Estimated by a model fitted to DFT

| Compound | Space group | Case | Functional | Remark | Result |
|---|---|---|---|---|---|
| α-Al₂O₃ | - | N atom occupying an O lattice site next to F at an interstitial site (N_{O}–Fᵢ) | estimated hybrid DFT (HSE06) | - | binding energy (positive if they attract) (N_O(0) + F_i(-1) → N_O–F_i(-1)) 0.37 eV |
| HfO₂ | Pca2₁ | N atom occupying an O lattice site next to a N atom occupying an O lattice site (NO–NO) | surrogate hybrid DFT (HSE06) | - | binding energy (positive if they attract) (N_O(+1) + N_O(+2) → N_O–N_O(+3)) 3.03 eV |
| monoclinic ZrO2 | P21/c | interstitial C next to interstitial Co | ML-hybrid DFT (HSE06) | shallow levels aren't counted | transition level below conduction band (+1/0) 1.95 eV |
| 3C-CSi | - | Bi atom occupying a C lattice site next to the Si vacancy (BiC–VSi) | ML-estimated hybrid DFT (HSE06) | shallow levels aren't counted | transition level below conduction band (+1/0) 1.25 eV |
| Si-I | - | C at an interstitial site next to Li at an interstitial site (Cᵢ–Liᵢ) | ML-predicted hybrid DFT (HSE06) | shallow levels aren't counted | transition level below conduction band (0/-1) 0.09 eV |
| wurtzite GaN | - | As atom occupying a Ga lattice site next to a Sn atom occupying a Ga lattice site (AsGa–SnGa) | ML-predicted hybrid DFT (HSE06) | shallow levels aren't counted | transition level above valence band (+3/+1) 1.97 eV |
| bixbyite In₂O₃ | - | C–vacancy pair moving on the O sublattice, doubly positive | estimated DFT (r2SCAN) | - | migration barrier 1.79 eV |
| wurtzite AlN | - | Nb atom occupying an Al lattice site next to an Y atom occupying an Al lattice site (NbAl–YAl) | ML-predicted hybrid DFT (HSE06) | shallow levels aren't counted | transition level below conduction band (+2/+1) 2.64 eV |
| alpha-quartz SiO2 | P3221 | Ag on Si's site next to C on Si's site | surrogate hybrid DFT (HSE06) | - | binding energy (positive if they attract) (Ag_Si(-2) + C_Si(0) → Ag_Si–C_Si(-2)) 1.2 eV |